Machine-learning estimates, not calculations

Fm-3m CoSi2(111) on Fm-3m SrCl2(111) was studied in ML-r2SCAN+rVV10 (remark: this method failed a lab check: work of separation), where its work of separation equals 0.3 J/m². Within ML-r2SCAN+rVV10, Pmmn RuB2(001) on Pnma MoGe2(001) is found to have a work of separation of 4 J/m².